| compound | method | remark | hole barrier from the first layer into the second [eV] |
|---|---|---|---|
| PbZr$_{0.5}$Ge$_{0.5}$O$_{3}$–YPrO$_{3}$ heterointerface, coherently strained to (001)-oriented LaScO$_{3}$ | an ML model of a dielectric-dependent hybrid+SOC | this method failed a lab check | 0.7 |
| β-Al$_{0.25}$In$_{0.5}$Ga$_{1.25}$O$_{3}$–β-Al$_{0.25}$Ga$_{1.75}$O$_{3}$ heterointerface, coherently strained to (010)-oriented β-Al$_{1.25}$Ga$_{0.75}$O$_{3}$ | an ML model of a dielectric-dependent hybrid+SOC | this method failed a lab check | 0.2 |
| BiLuO3/BaZrO3 on Ba0.5Sr0.5Zr0.25Sn0.75O3(001) | an ML model of a dielectric-dependent hybrid+SOC | this method failed a lab check | 1.3 |
| β-In$_{0.5}$Ga$_{1.5}$O$_{3}$–β-Ga$_{2}$O$_{3}$ heterointerface, coherently strained to (001)-oriented β-Al$_{0.75}$Ga$_{1.25}$O$_{3}$ | an ML model of a dielectric-dependent hybrid+SOC | this method failed a lab check | 0.2 |
| PbHfO$_{3}$–KTaO$_{3}$ heterointerface, coherently strained to (001)-oriented La$_{0.5}$Y$_{0.5}$Ga$_{0.5}$Sc$_{0.5}$O$_{3}$ | an ML model of a dielectric-dependent hybrid+SOC | this method failed a lab check | 1.1 |
| β-AlIn$_{0.5}$Ga$_{0.5}$O$_{3}$–β-Al$_{1.5}$In$_{0.25}$Ga$_{0.25}$O$_{3}$ heterointerface, coherently strained to ($\bar{2}$01)-oriented β-Ga$_{2}$O$_{3}$ | an ML model of a dielectric-dependent hybrid+SOC | this method failed a lab check | 0.4 |
| NaTa$_{0.25}$Sb$_{0.75}$O$_{3}$–SrZr$_{0.75}$Sn$_{0.25}$O$_{3}$ heterointerface, coherently strained to (001)-oriented PbTi$_{0.5}$Ge$_{0.5}$O$_{3}$ | an ML model of a dielectric-dependent hybrid+SOC | this method failed a lab check | -0.3 |
| BaHf0.75Ti0.25O3/LaScO3 on LaSc0.25In0.75O3(001) | an ML model of a dielectric-dependent hybrid+SOC | this method failed a lab check | -0.1 |
| K0.5Ag0.5NbO3/KTa0.5Sb0.5O3 on KTa0.5Sb0.5O3(001) | an ML model of a dielectric-dependent hybrid+SOC | this method failed a lab check | 0.9 |
| PbTiO$_{3}$–Ca$_{0.5}$Pb$_{0.5}$SnO$_{3}$ heterointerface, coherently strained to (001)-oriented NaTa$_{0.5}$Sb$_{0.5}$O$_{3}$ | an ML model of a dielectric-dependent hybrid+SOC | this method failed a lab check | 0.3 |
| PbSnO$_{3}$–Ba$_{0.5}$Sr$_{0.5}$Zr$_{0.75}$Sn$_{0.25}$O$_{3}$ heterointerface, coherently strained to (001)-oriented CaSnO$_{3}$ | an ML model of a dielectric-dependent hybrid+SOC | this method failed a lab check | 1.1 |
| β-Al1.5In0.25Ga0.25O3/β-Al0.5In0.25Ga1.25O3 on β-Al0.5Ga1.5O3(001) | an ML model of a dielectric-dependent hybrid+SOC | this method failed a lab check | -0.4 |
| β-AlIn$_{0.25}$Ga$_{0.75}$O$_{3}$–β-Al$_{0.5}$In$_{0.5}$GaO$_{3}$ heterointerface, coherently strained to (010)-oriented β-Ga$_{2}$O$_{3}$ | an ML model of a dielectric-dependent hybrid+SOC | this method failed a lab check | -0.3 |
| KTaO$_{3}$–Sr$_{0.5}$Ca$_{0.5}$Sn$_{0.25}$Ti$_{0.75}$O$_{3}$ heterointerface, coherently strained to (001)-oriented BiLuO$_{3}$ | an ML model of a dielectric-dependent hybrid+SOC | this method failed a lab check | 0.0 |
| SrGeO3/Ba0.5Sr0.5TiO3 on NdScO3(001) | an ML model of a dielectric-dependent hybrid+SOC | this method failed a lab check | -0.1 |
| Ca0.5Pb0.5HfO3/LaScO3 on KTaO3(001) | an ML model of a dielectric-dependent hybrid+SOC | this method failed a lab check | 1.0 |